crystal	space group	theory	remark	estimated VBM–CBM gap [eV]
Ca2Ag2Sn	Immm	ML-r2SCAN	-	0.0
GdSn2TaV8O28	R3	ML-r2SCAN	-	3.1
CaMg2Mo3S12	I41/a	ML-r2SCAN+rVV10	-	1.4
SmY3N4	Cmmm	ML-r2SCAN	4f levels left out	0.4
Ag3PbEu2F6	C2/m	ML-r2SCAN	-	0.0
Mg3Au2Al7	R-3m	ML-r2SCAN	-	0.0
Ca2Sc5Si3	Ibam	ML-r2SCAN	-	0.0
RbCaTiTaS6	P21/m	ML-r2SCAN	-	0.9
SeNiRhSbP	P4/nmm	ML-r2SCAN	-	0.0
Ac4Ir2I	R-3m	ML-r2SCAN	-	0.0
LaPtGe2	Cmcm	ML-r2SCAN	-	0.0
Sc4AgInSn2	I4/mmm	ML-r2SCAN	-	0.0
NpSn21Te8S14	Immm	ML-r2SCAN+rVV10	-	0.0
La2Zr3Pd4Rh6Au3	Imm2	ML-r2SCAN	-	0.0
ordered Si1.25Ge3.75P6	I4/mmm	ML-r2SCAN	-	0.1
C17H12FNO3	P2_1	ML-r2SCAN+rVV10	-	2.9